Surrogate-model predictions (not simulated directly).

[ML-DFT (r2SCAN)] CsPd2Sn in Pmmn, (001) surface: surface energy γ = 0.15 J m⁻²
[ML-hybrid DFT (HSE06)] Ag3 As1 S12 Sb2 Zn3 in P-1: estimated electronic band gap = 1.84 eV